Within ML-DFT (r2SCAN), a (105)-oriented surface of tetragonal YbTl₅Co₄Ni₃ (I4/mmm) is found to have a r²SCAN adsorption energy of H of -0.51 eV.
A (112)-oriented surface of orthorhombic YTiO₃ (Pnma) was studied in ML-RPBE, where its DFT-RPBE adsorption energy E_ads of N equals -1.22 eV.
Within an ML model of the study of adsorption in HSE06+D4 (starting from r2SCAN's structures), the (001) surface of Ba6Nb2W3N6O11 (Pm) is found to have a HSE06-D4 adsorption energy of OH of 0.90 eV.
Within ML-DFT (r2SCAN), a (110)-oriented surface of cubic Sc₆Sn₂C (Fm3̄m) is found to have a r²SCAN adsorption energy of S of -3.88 eV.
Within ML-RPBE, a (110)-oriented surface of tetragonal Mg₃BeS₄ (I4̄2m) is found to have a *OH adsorption energy ΔE from RPBE of 0.82 eV.
Within ML-DFT (r2SCAN), the (102) surface of DyPt4P3 (P4/mmm) is found to have a DFT-r2SCAN CH₃ adsorption energy of 0.43 eV.
Within an ML model of the study of adsorption in HSE06 (starting from r2SCAN's structures), a (001)-oriented surface of orthorhombic sodium oxide (Pnma) is found to have a ΔE_ads(NH₃) at the HSE06 level of -0.63 eV.
A (111̄)-oriented surface of monoclinic Ca₃Zn₂Si₂ (C2/m) was studied in an ML model of the study of adsorption in HSE06 (starting from r2SCAN's structures), where its O adsorption energy (HSE06) equals -1.74 eV.
The (001) surface of Re4Fe3Os (Amm2) was studied in ML-DFT (r2SCAN), where its r²SCAN adsorption energy of Cl equals -1.88 eV.
A (100)-oriented surface of tetragonal Fe₅Ga₂Cu (I4/mcm) was studied in ML-DFT (r2SCAN), where its DFT-r2SCAN COOH adsorption energy equals -1.45 eV.
A (0001)-oriented surface of rhombohedral zirconium monochloride (R3̄m) was studied in ML-RPBE, where its DFT-RPBE adsorption energy E_ads of H equals 0.25 eV.
The (10-11) surface of LaTe2 (P-3m1) was studied in ML-RPBE, where its DFT-RPBE adsorption energy E_ads of N equals 1.15 eV.
Within an ML model of the study of adsorption in HSE06+D4 (starting from r2SCAN's structures), a (010)-oriented surface of triclinic Ta₂CO₇ (P1̄) is found to have an E_ads(F) from HSE06+D4 of 1.33 eV.
Within an ML model of the study of adsorption in HSE06+D4 (starting from r2SCAN's structures), the (10-14) surface of Mo15Te19 (R-3c) is found to have a HSE06-D4 adsorption energy of CH₃ of 0.60 eV.
A (100)-oriented surface of orthorhombic titanium digermanide (Pnnm) was studied in an ML model of the study of adsorption in HSE06+D4 (starting from r2SCAN's structures), where its HSE06-D4 adsorption energy of CO equals -1.48 eV.
A (010)-oriented surface of triclinic Rb₂CrPt₃W₃Se₁₄ (P1̄) was studied in ML-DFT (r2SCAN), where its DFT-r2SCAN OH adsorption energy equals 0.91 eV.
A (013)-oriented surface of orthorhombic Th₂Co₃ (Immm) was studied in an ML model of the study of adsorption in HSE06 (starting from r2SCAN's structures), where its O adsorption energy (HSE06) equals -2.44 eV.
Within an ML model of the study of adsorption in HSE06+D4 (starting from r2SCAN+rVV10's structures), a (110)-oriented surface of orthorhombic NiSi₂N₃ (Cmc2₁) is found to have a HSE06-D4 adsorption energy of CO of -1.44 eV.
The (0001) surface of Pd2V3Ru (P63/mmc) was studied in ML-BEEF-vdW, on RPBE's structures, where its BEEF-vdW adsorption energy of COOH equals -1.04 eV.
Within ML-RPBE, the (110) surface of Pd19Tl5 (Pmm2) is found to have a DFT-RPBE adsorption energy E_ads of C of 2.11 eV.
Within an ML model of the study of adsorption in HSE06 (starting from r2SCAN's structures), the (001) surface of Mn2GeGaAs2 (P21/m) is found to have a ΔE_ads(OH) at the HSE06 level of 0.03 eV.
A (303̄1)-oriented surface of hexagonal zirconium diarsenide (P6̄m2) was studied in an ML model of the study of adsorption in HSE06 (starting from r2SCAN's structures), where its O adsorption energy (HSE06) equals -0.72 eV.
Within ML-RPBE, the (11-20) surface of Dy2Cu12Ga5 (R-3m) is found to have a DFT-RPBE adsorption energy E_ads of S of -2.57 eV.
A (0001)-oriented surface of rhombohedral RbGeTe (R3̄m) was studied in an ML model of the study of adsorption in HSE06+D4 (starting from r2SCAN's structures), where its E_ads(S) from HSE06+D4 equals 0.17 eV.
Within ML-DFT (r2SCAN), the (11-1) surface of Ta7O13 (P-1) is found to have a DFT-r2SCAN CO adsorption energy of -1.88 eV.
Within an ML model of the study of adsorption in HSE06+D4 (starting from r2SCAN's structures), a (011̄1)-oriented surface of trigonal MgB₄ON₄ (P3m1) is found to have a HSE06-D4 adsorption energy of H₂O of -1.44 eV.
Within ML-RPBE, a (001)-oriented surface of tetragonal ZrZn₂Al (P4/mmm) is found to have a DFT-RPBE adsorption energy E_ads of O of -1.64 eV.
A (001)-oriented surface of tetragonal Cu₉Mg₄Be₃Ge₄Te₂₀ (I4̄) was studied in ML-RPBE, where its *CO adsorption energy ΔE from RPBE equals -0.54 eV.
A (111)-oriented surface of cubic YNi₃ (Pm3̄m) was studied in an ML model of the study of adsorption in HSE06 (starting from r2SCAN's structures), where its ΔE_ads(NH₃) at the HSE06 level equals -0.91 eV.
A (112)-oriented surface of tetragonal Mn₂Co₂Pt₂AlGe (P4̄m2) was studied in ML-RPBE, where its DFT-RPBE adsorption energy E_ads of H equals -0.49 eV.
Within ML-RPBE, a (112̄0)-oriented surface of rhombohedral Co₁₀Ba₃Ga₃₀ (R3̄m) is found to have a DFT-RPBE adsorption energy E_ads of C of 2.52 eV.
A (112)-oriented surface of tetragonal ScPd₅Sn (P4/mmm) was studied in ML-DFT (r2SCAN), where its r²SCAN adsorption energy of F equals -1.39 eV.